Neural-network predictions (not calculations).

ML-r²SCAN+rVV10 predicts that SiTe4Ti (space group Cmc2_1, No. 36) has an estimated band gap volume deformation potential of 1.6 eV. ML-r²SCAN+rVV10 gives AlTe4V2 (space group Imm2, No. 44) a ρ × λ (best axis) of 174 ×10⁻¹⁶ Ω m². ML-DFT-r2SCAN predicts that ScSrRhCu (space group F-43m) has a real part ε1 of the complex permittivity for 633 nm light of -4. ML-DFT-r2SCAN predicts that Ge4La3Pt2Rh2 (space group Immm, No. 71) has a K of 118 GPa. ML-r²SCAN+rVV10 and r²SCAN predicts that FeHfSbTc (space group F-43m, No. 216) has an elastic constant C11 of 352 GPa. ML-DFT-r2SCAN gives LuY4Zn5 (space group P4/mmm, No. 123) an average imaginary part of the interband relative permittivity (800–2500 nm) of 15. ML-DFT-r2SCAN predicts that Co5MnPt4 (space group P-1, No. 2) has a max. atomic moment of 3.8 μB. ML-r²SCAN+rVV10 shifted to the HSE06 gap predicts that Na11H15Cl3O7 (space group P-1) has a direct absorption onset at α = 1 μm⁻¹ of 5.5 eV.